Task: estimate the ML-r2SCAN with hybrid band edges result for an a-Sr$_{0.7}$Lu$_{0.3}$O$_{1.15}$/4H-SiC stack (remark: a learned potential made the glass; this method failed a lab check).
Answer: electron injection barrier -0.51 eV

Q: What does ML-r2SCAN with hybrid band edges give for an a-Al$_{0.5}$Nb$_{0.5}$Si$_{0.76}$N$_{0.33}$/4H-SiC stack (remark: a learned potential made the glass; this method failed a lab check)?
A: The electron injection barrier is 0.05 eV.

Q: What does ML-r2SCAN with hybrid band edges give for an a-Al$_{0.6}$Ge$_{0.4}$O$_{1.9}$/4H-SiC stack (remark: a learned potential made the glass; this method failed a lab check)?
A: The electron injection barrier is 0.46 eV.

Task: estimate the ML-r2SCAN with hybrid band edges result for an a-Ca$_{0.6}$Si$_{0.4}$O$_{1.4}$/4H-SiC stack (remark: a learned potential made the glass; this method failed a lab check).
Answer: electron injection barrier 1.03 eV

Task: estimate the ML-r2SCAN with hybrid band edges result for amorphous Al0.7Lu0.3O1.5 on monolayer WS2 (remark: a learned potential made the glass; this method failed a lab check).
Answer: electron injection barrier 2.19 eV

Q: What does ML-r2SCAN with hybrid band edges give for an a-Lu$_{0.6}$Hf$_{0.4}$O$_{1.24}$N$_{0.31}$/Ge stack (remark: a learned potential made the glass; this method failed a lab check)?
A: The electron injection barrier is 2.37 eV.

Q: What does ML-r2SCAN with hybrid band edges give for an a-GaS$_{0.91}$N$_{0.39}$/InSb stack (remark: a learned potential made the glass; this method failed a lab check)?
A: The electron injection barrier is 1.94 eV.

Q: What does ML-r2SCAN with hybrid band edges give for amorphous Hf0.8Sn0.2O2 on InGaAs2 (remark: a learned potential made the glass; this method failed a lab check)?
A: The electron injection barrier is 2.05 eV.

Task: estimate the ML-r2SCAN with hybrid band edges result for an a-Al$_{0.8}$Cu$_{0.2}$O$_{1.4}$/4H-SiC stack (remark: a learned potential made the glass; this method failed a lab check).
Answer: electron injection barrier 0.59 eV

Q: What does ML-r2SCAN with hybrid band edges give for amorphous Y0.9Hf0.1S1.55 on Si (remark: a learned potential made the glass; this method failed a lab check)?
A: The electron injection barrier is 1.14 eV.

Q: What does ML-r2SCAN with hybrid band edges give for an a-Mg$_{0.6}$B$_{0.4}$O$_{0.73}$N$_{0.31}$/Ge stack (remark: a learned potential made the glass; this method failed a lab check)?
A: The electron injection barrier is 2.93 eV.

Q: What does ML-r2SCAN with hybrid band edges give for an a-Nb$_{0.8}$Hf$_{0.2}$O$_{2.4}$/Ga$_{2}$AsSb stack (remark: a learned potential made the glass; this method failed a lab check)?
A: The electron injection barrier is 1.11 eV.

Q: What does ML-r2SCAN with hybrid band edges give for an a-Ti$_{0.6}$La$_{0.4}$O$_{1.54}$N$_{0.17}$/Ga$_{2}$AsP stack (remark: a learned potential made the glass; this method failed a lab check)?
A: The electron injection barrier is 0.74 eV.

Q: What does ML-r2SCAN with hybrid band edges give for an a-Si$_{0.7}$Ca$_{0.3}$O$_{1.7}$/SiGe stack (remark: a learned potential made the glass; this method failed a lab check)?
A: The electron injection barrier is 2.99 eV.

Task: estimate the ML-r2SCAN with hybrid band edges result for an a-Al$_{0.6}$Dy$_{0.4}$O$_{1.5}$/GaN stack (remark: a learned potential made the glass; this method failed a lab check; 4f levels left out).
Answer: electron injection barrier 2.02 eV

Task: estimate the ML-r2SCAN with hybrid band edges result for an a-Al$_{0.9}$Ta$_{0.1}$O$_{1.6}$/GaN stack (remark: a learned potential made the glass; this method failed a lab check).
Answer: electron injection barrier 2.61 eV

Q: What does ML-r2SCAN with hybrid band edges give for an a-SiO$_{2}$/Ge$_{7}$Sn stack (remark: a learned potential made the glass; this method failed a lab check)?
A: The electron injection barrier is 4.55 eV.

Task: estimate the ML-r2SCAN with hybrid band edges result for an a-Lu$_{0.6}$P$_{0.4}$O$_{1.16}$N$_{0.5}$/4H-SiC stack (remark: a learned potential made the glass; this method failed a lab check).
Answer: electron injection barrier 1.58 eV

Q: What does ML-r2SCAN with hybrid band edges give for amorphous Zr0.6Ge0.4O2 on 4H-SiC (remark: a learned potential made the glass; this method failed a lab check)?
A: The electron injection barrier is 0.62 eV.

Q: What does ML-r2SCAN with hybrid band edges give for amorphous Ti0.9Nb0.1O2.05 on Ge (remark: a learned potential made the glass; this method failed a lab check)?
A: The electron injection barrier is 1.07 eV.

Q: What does ML-r2SCAN with hybrid band edges give for an a-Mn$_{0.8}$Sn$_{0.2}$O$_{1.2}$/4H-SiC stack (remark: a learned potential made the glass; this method failed a lab check)?
A: The electron injection barrier is -1.20 eV.

Q: What does ML-r2SCAN with hybrid band edges give for amorphous Hf0.6Tm0.4O1.8 on Ge (remark: a learned potential made the glass; this method failed a lab check; 4f levels left out)?
A: The electron injection barrier is 2.81 eV.

Q: What does ML-r2SCAN with hybrid band edges give for an a-Hf$_{0.5}$Ge$_{0.5}$O$_{1.71}$N$_{0.19}$/Si stack (remark: a learned potential made the glass; this method failed a lab check)?
A: The electron injection barrier is 0.99 eV.

Q: What does ML-r2SCAN with hybrid band edges give for amorphous La0.8Lu0.2O1.5 on GaN (remark: a learned potential made the glass; this method failed a lab check)?
A: The electron injection barrier is 1.64 eV.